# Neural-network predictions for real and hypothetical materials

ordered K1.5Rb0.5TlGaS4 (#156) by ML-HSE => reflectance below the gap 0.127
CaYNiF7 (#29) by ML-r2SCAN+U and HSE06 => reflectance below the gap 0.0399
cesium tetrachlorogallate (#62) by ML-HSE => reflectance below the gap 0.0508
MgCuAg2F10 (P-1) by ML-HSE => reflectance below the gap 0.085